Read every value below as a machine-learned estimate of what the stated method would give, not as a calculation or measurement. Some random noise has been added.

Method: ML-r²SCAN; property: interface segregation energy; structure: the Zn_i defect at the boundary between Si (111) and a film of ZrMo₂ (remark: an idealized interface); value: about -0.9 eV.
The entry for C on the Si sublattice placed at the a-ScTaO₄-on-Si (001) interface (remark: an idealized interface; a learned potential made the glass) records the ML-r²SCAN energy of segregation (dopant at the optimal interface site minus dopant in the semiconductor) as about -1.0 eV.
Density functional theory with ML-HSE puts the incremental binding energy (separate cluster and interstitial minus the combined complex, all neutral) for the defect in diamond cubic silicon (Fd3̄m, #227) made by adding Au at an interstitial site to a dopant-vacancy complex of composition Mg4V at 4.34 eV.
The dopant segregation energy that ML-r²SCAN assigns to Al at a site normally held by Si at the interface between HfC and SiGe (001) (remark: an idealized interface) is -1.0 eV.
In the ML-HSE description of Pd on Si's site next to Ta on Si's site in diamond cubic Si (Fd-3m), the association energy (neutral defects, isolated defects minus complex) is about 2.2 eV.
[ML-r²SCAN] The interfacial work of separation (both surfaces relaxed, impurity retained by the one that binds it more strongly) for the interface between Ru (0001) and Zr-terminated orthorhombic perovskite-type CaZrO₃ (010) containing Cl at an areal density of 7.3 nm^-2 (remark: not checked against measurements) is 0.3 J m-2.
According to ML-r²SCAN, the segregation energy (negative when the best interface site is more stable than a site inside the semiconductor) for O at an interstitial site at the buried interface of YB₂-covered Si (001) (remark: an idealized interface) equals -2.1 eV.
Our ML-r²SCAN estimate of the interfacial dopant segregation energy for Te on a host lattice site in the interfacial region of NbCr₂/Si (001) (remark: an idealized interface) is -2.49 eV.
Method: ML-r²SCAN; property: work of separation (relaxed separated slabs minus the joined interface, per unit area, with the impurity on its preferred side); structure: the Pt₃Sn (111)-on-fluorite-type CaF₂ (111) interface carrying Cl at a coverage of 1 ML (remark: not checked against measurements); value: 0.1 J m-2.
The ML-r²SCAN data give the interfacial segregation energy (energy at the preferred interface site, taking the semiconductor interior as zero) for a single Zr interstitial at the Si₃Ge (001) face beneath a layer of a-HfO₂ (remark: an idealized interface; a learned potential made the glass) as -1.3 eV.
The ML-HSE result for the binding energy (positive if they attract) (between neutral defects) of the (In<sub>W</sub> + As<sub>Se</sub>) complex in 2H-WSe<sub>2</sub> is 0.3 eV.
Checked the ML-r²SCAN relaxed separation energy per unit area for Sc-terminated aluminium diboride-type ScB₂ (0001) covered first with 6.3 Cr atoms per square nanometre and then with Bi (0001) (remark: not checked against measurements) and got about 2.1 J m-2.
For the relaxed work of adhesion of the In (101)-on-zircon-type HfSiO₄ (101) interface carrying Cl at a dose of 1.0e15 cm^-2 (remark: not checked against measurements), ML-r²SCAN yields 0.8 J m-2.
